The numbers that follow are not calculations or measurements: all are machine-learned estimates of what the specified method would give. Some random noise has been added.

The ML-predicted HSE06 value of the pairing energy (neutral defects, energy released on pairing) for Sr on the In site next to S on the O site (Sr_In–S_O) in InGaZnO4 (IGZO) (P2/m, an ordered alloy) is 0.4 eV.
For reference, the ML-predicted HSE06 binding energy of the complex (positive means attraction) for neutral pair from neutral constituents for the Al_i-Zr_i associate in zinc blende Si0.5Ge0.5 (F-43m, cubic, ordered mixed crystal) is 1.11 eV.
ML-predicted HSE06 pair binding energy (neutral pair from neutral constituents, positive means attraction) for the bromine–strontium complex (Br_{O}–Sr_{La}) in hexagonal La₂O₃: about 4.57 eV.
In the ML-predicted HSE06 description of the Ti_i–B_i complex in CuAu-type In0.5Ga0.5As (alloy with ordered site occupancy), the binding energy E_b for neutral defects (positive if bound) is about 1.3 eV.
In ML-predicted HSE06, the E_b (positive if bound) for neutral defects associated with O on Ge's site next to interstitial Nb in zinc-blende SiGe (F-43m, an ordered alloy) is 2.2 eV.
Result for the W interstitial at the interface between ZrW2 and Si(111) (remark: an idealized interface), ML-predicted r2SCAN level, dopant segregation energy: -1.85 eV.
At the ML-predicted r2SCAN+rVV10 level, the relaxed separation work for the Pd(001)/RuO2(100) boundary decorated with S at an areal density of 10.8 nm^-2 (remark: this method has passed no lab check, and failed one on pairs that react) is about 0.60 J/m2.
With the ML-predicted HSE06 functional, the complex binding energy for neutral pair from neutral constituents (positive means attraction) for interstitial Ta neighboring a substitutional Pt impurity in Si works out to 2.2 eV.
The short answer is that the ML-predicted r2SCAN+rVV10 impurity-modified work of separation for the TiAl(101)/NiSi2(111) interface after the addition of 9.0 atoms/nm² of B (remark: this method has passed no lab check, and failed one on pairs that react) is 2.6 J/m2.
[ML-predicted r2SCAN] The dopant segregation energy (best interface site relative to the semiconductor interior, negative if the interface is preferred) for the Tl/SiGe(110) heterointerface hosting an interstitial B atom (remark: an idealized interface) is -2.15 eV.
The ML-predicted r2SCAN number for the solute segregation energy (energy with the dopant at its preferred interface site less that with it in the semiconductor) of an interstitial Zr atom at the interface of TaPt2 on Si(100) (remark: an idealized interface) is -2.23 eV.
ML-predicted r2SCAN+rVV10 puts the work of separation (relaxed separated slabs minus the joined interface, per unit area, with the impurity on its preferred side) for a layer of In(101) on a substrate of Ti5Si3(10-10) with F at 10.6 atoms per nm² sandwiched between them (remark: this method has passed no lab check, and failed one on pairs that react) at 0.6 J/m2.
The interfacial segregation energy that ML-predicted r2SCAN assigns to Mg at a site normally held by Ge at the boundary between Ge(111) and a film of Os (remark: an idealized interface) is -2.1 eV.
Density functional theory with ML-predicted HSE06 puts the binding energy for neutral pair from neutral constituents (positive = bound) for interstitial F next to interstitial Hf in diamond-cubic Ge (Fd-3m) at 1.71 eV.
Our ML-predicted HSE06 estimate of the pair binding energy (positive means attraction) for neutral pair from neutral constituents for Nb on Mg's site next to interstitial C in MgO (Fm-3m) is about 5.7 eV.
Here the pairing energy for neutral defects (> 0 is attractive) for a nearest-neighbor Sn_Si–Ta_i pair in Si-I is given by ML-predicted HSE06 as 0.0 eV.
